Estimated by a model fitted to DFT

We ran ML-estimated r2SCAN+rVV10 on Tc(0001) deposited on ScGe(001) and found that its work of separation (WoS) is 3.24 J/m^2. When HoHg(110) deposited on CaAg(111) is calculated with ML-estimated r2SCAN+rVV10, the work of separation (WoS) is 1.66 J/m^2. When Nb5Ge3(110) deposited on V2GaC(0001) is calculated with ML-estimated r2SCAN+rVV10, the work of separation (WoS) is 4.91 J/m^2. When HoTe(100) deposited on Ir2P(100) is calculated with ML-estimated r2SCAN+rVV10, the work of separation (WoS) is 2.99 J/m^2. When ZrGeO4(001) deposited on rhombohedral InSe(0001) is calculated with ML-estimated r2SCAN+rVV10, the work of separation (WoS) is 0.34 J/m^2. We ran ML-estimated r2SCAN+rVV10 on HfW2(110) deposited on YScO3(100) (remark: this method failed a lab check: work of separation) and found that its work of separation (WoS) is 2.48 J/m^2. We ran ML-estimated r2SCAN+rVV10 on the interface between Cu(001) and Ga2O3(0001) (corundum type) (remark: this method failed a lab check: a work of adhesion's change between two substrates) and found that its interfacial cleavage energy is 1.43 J/m^2. When C2/m Gd3BiO3(001) on R-3m YOF(01-12) is calculated with ML-estimated r2SCAN+rVV10, the work of separation (WoS) is 1 J/m^2. We ran ML-estimated r2SCAN+rVV10 on I4/mmm ZrAl3(001) on Pm-3m VIr3(100) and found that its work of separation (WoS) is 6.52 J/m^2. We ran ML-estimated r2SCAN+rVV10 on Y2C(10-14) deposited on Cu2SnTe3(010) and found that its work of separation (WoS) is 2 J/m^2. We ran ML-estimated r2SCAN+rVV10 on Sr2Nb5O9(001) deposited on PbTe(100) (remark: this method failed a lab check: work of separation) and found that its work of separation (WoS) is 0.77 J/m^2. We ran ML-estimated r2SCAN+rVV10 on SrSn(111) deposited on LaSF(001) (remark: this method failed a lab check: work of separation) and found that its work of separation (WoS) is 0.72 J/m^2.